These calculated values have been blurred a little, so none is exact

Compound & Symmetry & System & Theory & Remark & Result \\
\hline
ZrO2 & P21/c & F migration by the interstitial mechanism, monoclinic, charge +1 & approximate r2SCAN & The r2SCAN search in 96 sites also met a path whose top is at only about 1.8 eV; The lowest form's or the saddle's largest moves, in the smaller cell and then in HSE06, add up to over 0.8 Å, so HSE06's value is less sure; At the highest saddle the closed shell isn't the lowest electronic state; If the spin changes on the way, to 2 unpaired electrons, the barrier in r2SCAN could be as low as 1.91 eV & long-range migration barrier (within the (1 0 0) plane) 2.53 eV \\
anatase titanium(IV) oxide & - & interstitial vanadium diffusion, net charge +5 & approximate r2SCAN & - & barrier to long-range migration in three dimensions 1.38 eV \\